Machine-learning estimates, not calculations

Task: estimate the estimated r2SCAN+rVV10 result for hexagonal Ru₇B₃(112̄0) on cubic HfRu(110).
Answer: W_sep 5.26 J m-2

Q: What does estimated r2SCAN+rVV10 give for orthorhombic Cu₂SnTe₃(010) on tetragonal HfO₂(001) (remark: this method failed a lab check: work of separation)?
A: The W_sep is 0.28 J m-2.

Q: What does estimated r2SCAN+rVV10 give for monoclinic TaSb₂(201̄) on trigonal Sb₂Te(0001)?
A: The W_sep is 0.56 J m-2.

Q: What does estimated r2SCAN+rVV10 give for cubic Co₂MnAl(111) on trigonal La₂O₃(0001) (remark: this method failed a lab check: work of separation)?
A: The W_sep is 2.45 J m-2.

Task: estimate the estimated r2SCAN+rVV10 result for cubic Pb(110) on cubic TiW(110) [bcc (110)].
Answer: W_sep 2.2 J m-2

Task: estimate the estimated r2SCAN+rVV10 result for Pnma SrIn2O4(100) on Cmcm InVO4(010).
Answer: W_sep 1.65 J m-2

Q: What does estimated r2SCAN+rVV10 give for C2/c BiVO4(010) on Pnma Sr3SiO(010)?
A: The W_sep is 1.6 J m-2.

Q: What does estimated r2SCAN+rVV10 give for Ce(001) on B-ended ScB2(0001) (aluminium diboride structure) (remark: this method has passed no lab check, and failed one on pairs that react)?
A: The W_sep is 5.12 J m-2.

Task: estimate the estimated r2SCAN+rVV10 result for cubic TbHg(100) on orthorhombic YSi(001).
Answer: W_sep 2.14 J m-2

Task: estimate the estimated r2SCAN+rVV10 result for I4/mcm Ir3Si(101) on Fm-3m ScAs(100).
Answer: W_sep 2.66 J m-2

Q: What does estimated r2SCAN+rVV10 give for tetragonal TaMoN(001) on orthorhombic Pd₂B(110)?
A: The W_sep is 1.89 J m-2.

Task: estimate the estimated r2SCAN+rVV10 result for NiAl(110) in contact with B-terminated AlB₂(0001) (remark: this method has passed no lab check, and failed one on pairs that react).
Answer: W_sep 3.17 J m-2